* Ag2InGe [F-43m]: ML-DFT-r2SCAN Debye temperature θD from the average phonon frequency 171 K
* Cl2Cu6O11P3Tl [Cmme, no. 67]: ML-r²SCAN+U Debye temperature θD from the average phonon frequency 730 K
* Pr3Si2Te8Br [C2/c]: ML-DFT-r2SCAN Debye temperature θD from the average phonon frequency 247 K
* Al2NP [P-4m2, no. 115]: ML-r²SCAN+rVV10 Debye temperature θD from the average phonon frequency 759 K
* CaLaHg4Bi3S11 [P-1]: ML-DFT-r2SCAN Debye temperature θD from the average phonon frequency 295 K
* BiIn2Se4 [P4/nnc, no. 126]: ML-r²SCAN+rVV10 Debye temperature θD from the average phonon frequency 236 K
* Ba2FeIr2O7 [P-421m, no. 113]: ML-r²SCAN+U Debye temperature θD from the average phonon frequency 581 K
* Ba7ZnMoO18 [I4/mmm]: ML-DFT-r2SCAN Debye temperature θD from the average phonon frequency 541 K
* FeGe2O7Sr2 [P-421m, no. 113]: ML-r²SCAN+U Debye temperature θD from the average phonon frequency 648 K
* Br5NaPb2 [C2/c, no. 15]: ML-r²SCAN+rVV10 Debye temperature θD from the average phonon frequency 161 K
* CrO4Zn [C2/m, no. 12]: ML-DFT-r2SCAN Debye temperature θD from the average phonon frequency 758 K
* CaHgP4Te2 [I-42m, no. 121]: ML-DFT-r2SCAN Debye temperature θD from the average phonon frequency 352 K
* As2BaO4 [C2/m, no. 12]: ML-r²SCAN+rVV10 Debye temperature θD from the average phonon frequency 594 K
* Ca2Rh [Pnma, no. 62]: ML-r²SCAN+rVV10 Debye temperature θD from the average phonon frequency 255 K
* Ti6AlC2O [P1]: ML-DFT-r2SCAN Debye temperature θD from the average phonon frequency 654 K
* Br2Sr [Cm, no. 8]: ML-r²SCAN+rVV10 Debye temperature θD from the average phonon frequency 187 K
* B10Fe2Ni10U [Cmmm, no. 65]: ML-DFT-r2SCAN Debye temperature θD from the average phonon frequency 684 K
* ordered AlSb0.5P0.5 [C2/m, no. 12]: ML-r²SCAN+rVV10 Debye temperature θD from the average phonon frequency 473 K
* IrO23P8Zn [P-1, no. 2]: ML-DFT-r2SCAN Debye temperature θD from the average phonon frequency 1034 K
* Al5B6O18Rh [P-3, no. 147]: ML-DFT-r2SCAN Debye temperature θD from the average phonon frequency 1186 K
* SrCr2S4 [Fdd2]: ML-DFT-r2SCAN Debye temperature θD from the average phonon frequency 435 K
* As4Mn2O14Sr [P-1, no. 2]: ML-r²SCAN+U Debye temperature θD from the average phonon frequency 777 K
* Lu3SbO7 [Cmcm]: ML-DFT-r2SCAN Debye temperature θD from the average phonon frequency 645 K
* C4N4PtTe5 [P-421m, no. 113]: ML-DFT-r2SCAN Debye temperature θD from the average phonon frequency 774 K